Learned estimates of DFT results for materials that may not exist (not simulated directly).

| Compound | Space group | Functional | Result |
|---|---|---|---|
| BaCu4S3(010)/YN(100) heterostructure | - | ML-r2SCAN+rVV10 with HSE06 band edges | conduction offset (film less substrate) -0.01 eV |
| AlSn4Sb5 | R3m | ML-r2SCAN+rVV10 | electron mass (along c) 0.65 m_e |
| Cu2Ba2SiSbS2 | P-4m2 | ML-r²SCAN | plasmonic quality −ε1/ε2 at 633 nm 0.02 |
| CaTaVO6 | Cm | ML-r2SCAN shifted to the HSE06 gap | refractive index at long wavelengths 2.04 |